Machine-learning estimates, not calculations

Crystal, Symmetry, System, Functional, Result
3C-SiC, F-43m, B at a site normally held by Si directly beside Be occupying one Si site, surrogate HSE06, binding energy (positive if they attract) (B_Si(-1) + Be_Si(0) → B_Si–Be_Si(-1)) 0.54 eV
monoclinic HfO2, -, F_O-P_Hf pair, ML-predicted HSE06, association energy for F_O(+1) + P_Hf(-1) → F_O–P_Hf(0) 0.56 eV